Surrogate-model predictions

Q: What does surrogate r²SCAN+rVV10 give for the Cmcm YGe₃(010)/I4/mmm SrGa₄(112) interface?
A: The work of separation per unit area is 1.6 J/m².

Task: estimate the surrogate r²SCAN+rVV10 result for the P4/nmm SrHCl(001)/P4/nmm ThOS(001) interface.
Answer: work of separation per unit area 0.8 J/m²

Q: What does surrogate r²SCAN+rVV10 give for the Pm3̄m TbMg(100)/Pm3̄m Ti₃InN(100) interface?
A: The work of separation per unit area is 2.6 J/m².

Q: What does surrogate r²SCAN+rVV10 give for the F4̄3m AlAs(100)/Cmce BaB₂Se₆(001) interface?
A: The work of separation per unit area is 0.5 J/m².

Q: What does surrogate r²SCAN+rVV10 give for the I4/mmm MoSi₂(001)/F4̄3m ZnTe(110) interface (remark: this method failed a lab check: work of separation)?
A: The work of separation per unit area is 0.9 J/m².

Task: estimate the surrogate r²SCAN+rVV10 result for Fm-3m Ni(111) on Pnma Sr2Ge(001) (remark: this method failed a lab check: work of separation).
Answer: work of separation per unit area 2 J/m²

Q: What does surrogate r²SCAN+rVV10 give for the P6̄2m TaN(101̄0)/Pmc2₁ InGaN₂(100) [wurtzite (11-20)] interface (remark: this method failed a lab check: work of separation)?
A: The work of separation per unit area is 2.9 J/m².

Q: What does surrogate r²SCAN+rVV10 give for the Cmcm YGe(111)/P6/mmm LaCu₂(101̄1) interface?
A: The work of separation per unit area is 1.8 J/m².

Q: What does surrogate r²SCAN+rVV10 give for the P6₃/mmc Hf(0001)/Imm2 SrSi₆N₈(010) interface (remark: this method failed a lab check: work of separation)?
A: The work of separation per unit area is 3.5 J/m².

Q: What does surrogate r²SCAN+rVV10 give for Fd-3m SrPd2(100) on Fm-3m ScSb(100)?
A: The work of separation per unit area is 1.7 J/m².

Q: What does surrogate r²SCAN+rVV10 give for Pm-3m PdCu3(100) on Fd-3m Bi2Sn2O7(110) (remark: this method failed a lab check: work of separation)?
A: The work of separation per unit area is 0.9 J/m².

Task: estimate the surrogate r²SCAN+rVV10 result for the P2₁3 ZrOS(110)/P4₂/mnm SnO₂(100) interface.
Answer: work of separation per unit area 1.3 J/m²